Every entry in this file is a machine-learned estimate of what the listed functional would return, not a calculated or measured result. Some random noise has been added.

Modelling the Mo (110)/ZrC (110) boundary decorated with N impurities at 8.0e14 cm⁻² (remark: this method has passed no lab check, and failed one on pairs that react) with ML-predicted r2SCAN+rVV10, one finds that the work of separation (relaxed separated slabs minus the joined interface, per unit area, with the impurity on its preferred side) is 4.3 J/m^2.
Result for the Hf (0001)/Hf-terminated HfB2 (0001) interface after the addition of 0.86 ML of B (remark: this method has passed no lab check, and failed one on pairs that react), ML-predicted r2SCAN+rVV10 level, relaxed separation energy per unit area: about 5.2 J/m^2.
The ML-predicted r2SCAN+rVV10 work of separation after relaxation for Cd (0001) in contact with B-terminated Ta2B (001) across an interface containing N at a coverage of 3/4 ML (remark: this method has passed no lab check, and failed one on pairs that react) is 0.9 J/m^2.
Modelling Ga (010) on CoSi (001) with 1.3e15 atoms/cm² of Ti where the two meet (remark: this method has passed no lab check, and failed one on pairs that react) with ML-predicted r2SCAN+rVV10, one finds that the work of adhesion (energy per area to part the interface into relaxed surfaces, leaving the impurity where the energy is lower) is about 4.35 J/m^2.
The relaxed film-substrate work of separation that ML-predicted r2SCAN assigns to the CuZn (110)/Mo2C (111) boundary decorated with P at 10.9 atoms per nm² (remark: not checked against measurements) is about 1.2 J/m^2.
If you need the work of separation (relaxed separated slabs minus the joined interface, per unit area, with the impurity on its preferred side) for RuAl (110) on YF3 (111) with Mn impurities at 6.7e14 cm⁻² where the two meet (remark: not checked against measurements), ML-predicted r2SCAN gives 1.14 J/m^2.
ML-predicted r2SCAN film-substrate work of separation (including relaxation, with the impurity remaining on the surface where it is more stable) for Ir (001) on RuB2 (110) with 0.42 ML of F trapped beneath the film (remark: not checked against measurements): 0.6 J/m^2.
Within ML-predicted r2SCAN, the film-substrate work of separation (including relaxation, with the impurity remaining on the surface where it is more stable) for the Al3Sc (111)-on-rock salt-structured TaN (001) interface carrying H impurities at 3.5e14 cm⁻² (remark: not checked against measurements) comes to 1.3 J/m^2.
For the work of separation (relaxed separated slabs minus the joined interface, per unit area, with the impurity on its preferred side) for Cr (110) on N-terminated tungsten carbide-structured TaN (0001) with a sheet density of 4.0e14 N atoms per cm² where the two meet (remark: not checked against measurements), the ML-predicted r2SCAN value is 3.1 J/m^2.
Here the relaxed work of separation (cost per unit area of detaching the film, with the impurity on the more favourable face) for Ir (001) in contact with Pd2Si (0001) across an interface containing 13.8 atoms/nm² of Si (remark: this method has passed no lab check, and failed one on pairs that react) is given by ML-predicted r2SCAN+rVV10 as 3.4 J/m^2.
The ML-predicted r2SCAN+rVV10 prediction for the work of separation (relaxed, with the impurity staying on whichever surface gives the lower energy) of Au (001) in contact with Si-terminated CoSi (111) across an interface containing B at 3.8 atoms per nm² (remark: this method has passed no lab check, and failed one on pairs that react) is about 3.0 J/m^2.
The table lists the ML-predicted r2SCAN work of separation (relaxed separated slabs minus the joined interface, per unit area, with the impurity on its preferred side) for Sn (100) on Mo-terminated SrMoO3 (001) with 0.40 ML of O where the two meet (remark: not checked against measurements) as 0.1 J/m^2.
The ML-predicted r2SCAN+rVV10 data give the relaxed film-substrate work of separation for Mg (0001) on V-terminated V3Si (001) with a sheet density of 1.8e14 Mn atoms per cm² between them (remark: this method has passed no lab check, and failed one on pairs that react) as about 2.11 J/m^2.
We report the ML-predicted r2SCAN+rVV10 relaxed separation work for Hf (0001) bonded to Hf-terminated HfB2 (0001) with 6.7 atoms/nm² of N in between (remark: this method has passed no lab check, and failed one on pairs that react) as 4.77 J/m^2.
If you need the work of separation (relaxed separated slabs minus the joined interface, per unit area, with the impurity on its preferred side) for NiAl (110) bonded to MoB (110) with P at 6.3 atoms per nm² in between (remark: this method has passed no lab check, and failed one on pairs that react), ML-predicted r2SCAN+rVV10 gives about 1.99 J/m^2.
For a film of K (110) on WSi2 (001) with 5.7 H atoms per square nanometre at the interface (remark: this method has passed no lab check, and failed one on pairs that react), ML-predicted r2SCAN+rVV10 gives the relaxed work of separation as 1.3 J/m^2.
